About these data: all values are estimated by a machine-learned model of the named method and are neither calculated nor measured. Some random noise has been added.

What does ML-predicted r2SCAN give for the segregation energy (final minus initial energy as the dopant leaves the semiconductor interior for the best interface site) of Zn substituting for Ge at the interface between Co and Ge(110) (remark: an idealized interface)? about -1.4 eV.
When a vacant site bordered by one Be and three Sn in substitutional positions in diamond cubic Si (Fd-3m) is treated with ML-predicted HSE06, the vacancy-dopant cluster binding energy (amount by which the neutral cluster lies below all its isolated neutral parts) is 4.19 eV.
The ML-predicted HSE06 complex binding energy (neutral pair from neutral constituents, positive = bound) for tungsten replacing zirconium neighboring hydrogen replacing oxygen (WZr–HO) in zircon-type ZrSiO4 is about -0.12 eV.
If you need the film-substrate work of separation (including relaxation, with the impurity remaining on the surface where it is more stable) for TiN(001) on rutile-type OsO2(110) with N at a coverage of 0.20 ML where the two meet (remark: not checked against measurements), ML-predicted r2SCAN gives 1.7 J/m2.
Question: For a complex of a N vacancy defect and vanadium at an interstitial site in wurtzite GaN, what is the E_bind for neutral pair from neutral constituents (> 0 is attractive) in ML-predicted HSE06? Answer: 2.97 eV.
For O-terminated delafossite-type PdCoO2(0001) coated with Pt(001), with H at a dose of 8.5e14 cm^-2 at the boundary (remark: not checked against measurements), the relaxed work of separation (cost per unit area of detaching the film, with the impurity on the more favourable face) expected from ML-predicted r2SCAN is about 0.5 J/m2.
In this work, the binding energy of the complex (isolated defects minus complex) for neutral pair from neutral constituents for the titanium-zirconium pair (Ti<sub>i</sub>–Zr<sub>Ge</sub>) in α-Ge at the ML-predicted HSE06 level is 1.6 eV.
ML-predicted HSE06 | Ca on Ge's site next to interstitial W in zinc-blende SiGe (F-43m, an ordered alloy) | complex binding energy for neutral pair from neutral constituents (positive = bound) | about 2.34 eV
The ML-predicted r2SCAN+rVV10 result for the relaxed adhesion energy (work per area to split the interface, minimized over which surface keeps the impurity) of the Ni(111)/rock salt-type VN(110) stack with 3.4 O atoms per square nanometre between the layers (remark: this method has passed no lab check, and failed one on pairs that react) is 2.57 J/m2.
In this work, the total binding energy for the dopant-decorated vacancy Sb2NV in diamond cubic Si (remark: all defects neutral) at the ML-predicted HSE06 level is 6.04 eV.
